{"compound": "KSbSeS", "space_group": "No. 11", "system": "(310)-oriented surface, from the bulk band edges", "method": "ML-DFT-r2SCAN", "VBM depth below vacuum [eV]": 4.52}
{"compound": "cesium potassium molybdenum bromide (Cs2KMoBr6)", "space_group": "No. 225", "method": "ML-r2SCAN+U+rVV10", "hole mass [mₑ]": 2.97}
{"compound": "P63/mmc PtSn(10-11) on Pn-3m SiC2N4(100)", "method": "ML-r2SCAN+rVV10 with HSE06 band edges", "remark": "this method failed a lab check", "Schottky barrier to the conduction band [eV]": 3.53}
{"compound": "MnYKSbO6", "space_group": "No. 141", "system": "N dopant on an O site, in the growth that favours it most", "method": "ML-r2SCAN with HSE06 band edges", "remark": "further charges may be stable", "formation energy with the Fermi level at midgap [eV]": 3.26}
{"compound": "Mg59Fe22Zr19 amorphous alloy", "method": "ML-DFT-r2SCAN", "remark": "a learned potential made the glass", "formation energy [eV atom⁻¹]": 0.14}
{"compound": "HfCrP", "space_group": "Pnma", "system": "Cr migration by the vacancy mechanism, path: the easiest", "method": "ML-r2SCAN on a learned potential's paths", "E_mig [eV]": 2.03}
{"compound": "KLi3S2", "space_group": "C2/m", "method": "ML-DD-r2SCANH with spin-orbit coupling", "predicted energy band gap [eV]": 5.68}
{"compound": "Y3O3SeF", "space_group": "R-3m", "method": "ML-DFT-HSE06", "optical permittivity ε_opt": 4.43}
{"compound": "sodium tantalum chloride (Na3TaCl7)", "space_group": "No. 127", "method": "ML-r2SCAN+rVV10", "formation energy from the elements [eV atom⁻¹]": -1.85}
{"compound": "Pd2SbTe2", "space_group": "C2/m", "method": "ML-DFT-r2SCAN", "shear modulus [GPa]": 21.3}
{"compound": "ScCu5 intermetallic", "space_group": "No. 186", "method": "ML-DFT-r2SCAN", "shear modulus [GPa]": 47.8}
{"compound": "scandium zirconium oxide (Sc2Zr2O7)", "space_group": "No. 38", "method": "ML-DFT-r2SCAN", "average electron effective mass [mₑ]": 1.17}
{"compound": "a-S25Si75", "method": "ML-r2SCAN+rVV10", "remark": "a learned potential made the glass", "mass density [g/cm^3]": 2.60}
{"compound": "HfCu23Al8 intermetallic", "space_group": "No. 225", "method": "ML-r2SCAN, quasi-harmonic to first order", "mean linear thermal expansion coefficient at 300 K from r2SCAN [×10⁻⁶ K⁻¹]": 14.7}
{"compound": "Zr (10-10)/HfSe2 monolayer", "method": "ML-r2SCAN+rVV10 with HSE06 band edges", "remark": "this method failed a lab check", "Schottky barrier to the conduction band [eV]": 0.28}
{"compound": "Sr6Ca9Nb5Ga5O35", "space_group": "P-1", "method": "ML-r2SCAN+U", "formation energy from the elements [eV atom⁻¹]": -3.07}